Estimates, from a fitted model

Columns: ML-estimated static permittivity; ML-estimated atomic volume [Å³]; ML-estimated thermal conductivity λ [W/(m K)]; ML-estimated band gap [eV]
Mg2 Nd2 O5: 20.6, 12.39, 3.16, 5.3
Ba3 O6 Pd1 Zn1 (R-3c, No. 167): 14.4, 15.36, 1.18, 2.2
tin tetrachloride (P21/c, No. 14): 4.47, 31.8, 1.15, 4.7
Ba12Zn3Si8O23: 11.1, 16.63, 1.57, 4.7
Hf1 O6 Os1 Sr2: 19.9, 12.98, 3.44, 0.9
Y0.18Sm0.82TiTaO6: 37.0, 12.46, 1.90, 3.6
B2 In1 P3: 12.0, 15.57, 23.5, 1.7
Na1 Nb1 O4 Zn1: 13.0, 12.41, 1.76, 3.8
K0.95Na0.05F: 5.6, 18.97, 4.06, 10.4
Pb0.13Sn0.87Se: 106, 27.2, 0.75, 0.53
C3 Cs1 N3 O3 Sr1: 6.4, 14.82, 1.64, 5.0
LiMg0.7Zn0.3PO4: 7.5, 10.09, 2.52, 7.3
Sn0.85Pb0.15Br2: 30.5, 31.3, 0.500, 3.1
Zr0.8Au0.2S2: 18.0, 21.5, 2.69, 1.4
Ba2Sn: 25.6, 43.5, 0.70, 0.66
Gd2 Pb2 S7: 36.9, 23.5, 0.81, 1.4
Er1 S6 Ta1 Zr1: 28.6, 21.9, 2.46, 1.2
Si0.97Pb0.03: 12.5, 20.6, 27.7, 0.8
Cu5 Na2 O14 Si4: 6.4, 11.65, 3.91, 2.9
Gd1 S6 Ta1 Zr1: 29.4, 22.0, 2.13, 1.3
barium zirconium selenide: 57, 27.6, 0.79, 1.1
O9 Si1 Tb2 Ti2: 20.8, 11.80, 2.07, 3.5
Hg1 O10 Pb3 Ti3: 180, 13.24, 1.40, 3.3
Hf1 Se4 Ti1: 59, 23.0, 2.75, 0.31